Machine-learning estimates, not calculations

With ML-HSE06, we obtain for interstitial Ru carrying total charge +1 in GaN (wurtzite) an energy barrier for diffusion (excluding formation) of 1.35 eV.